Machine-learning estimates, not calculations

estimated hybrid DFT (HSE06) gives a defect pair of an interstitial H atom and an interstitial vanadium atom in fluorite CaF₂ (remark: shallow levels aren't counted) a trap level E_t − E_v (3+/2+) of 4.5 eV.

estimated HSE06 predicts that substitutional barium on the cadmium sublattice paired with fluorine on the tellurium site in zinc-blende CdTe (remark: shallow levels aren't counted) has a E(+1/-1) − E_VBM of 1.38 eV.

ML-HSE06 gives Na replacing a Sn atom paired with substitutional Te on the O sublattice in alpha-SnO (remark: shallow levels aren't counted) a position of the 0/-1 level above the VBM of 0.37 eV.

ML-predicted HSE06 gives the Ta_Hf-Ti_Hf pair in monoclinic HfO2 (P21/c) (remark: shallow levels aren't counted) a transition level for 0/-1 relative to the VBM of 4.78 eV.